# Properties predicted by machine learning for possibly hypothetical materials (not calculations)

With ML-r2SCAN, we obtain for rhombohedral Y₃Ti₃Co₄Cu₂B₂N₆ (space group R3m, No. 160) an imaginary part of the interband dielectric function at 1.5 eV of 20.2.
With ML-r2SCAN, we obtain for hexagonal Y₄Zr₁₅InGeSb₉C₅ (space group P-6m2, No. 187) a hyperbolic window width of 0.000 eV.
Calculations on triclinic C₂₁H₂₃NO₅S (space group P1, No. 1) with ML-r2SCAN+rVV10 yield a Poisson's ratio ν of 0.307.
With ML-r2SCAN, we obtain for tetragonal La₃Hf₄Mg₂Al₃P₃ (space group P4/mmm, No. 123) a fraction of daylight transmitted by a 10-nm-thick film of 26.5 %.
With ML-r2SCAN, we obtain for Pd3Si (space group I4/mmm) a ħω_p,min of 3.91 eV.
With ML-r2SCAN, we obtain for trigonal samarium oxide (Sm₂O₃) (space group P-3m1, No. 164) a second-order elastic constant C12 of 143 GPa.
Calculations on Ti4InC2S (space group P-6m2) with ML-r2SCAN yield a reflectance at the dip of 41.9 %.
Calculations on orthorhombic Y211 (BaY₂CuO₅) (space group Pnma, No. 62) with ML-r2SCAN+U yield a magnon bandwidth of 9.8 meV.
With ML-r2SCAN, we obtain for monoclinic Ag₄InGa (space group C2/m, No. 12) a second-order elastic constant C44 of 28.7 GPa.
With ML-r2SCAN, we obtain for tetragonal BRh₄Sn₂C₄ (space group I-42m, No. 121) an imaginary part of the interband dielectric function at 5 eV of 8.6.
Calculations on Li5Mn3Cl12 (space group P-62m) with ML-r2SCAN+U+rVV10 yield an electronic DOS g(EF) of 0.353 per eV per atom.
With ML-r2SCAN+rVV10, we obtain for ZnMnTiSe3S (space group P4/nmm) a saturation magnetization of 0.004 T.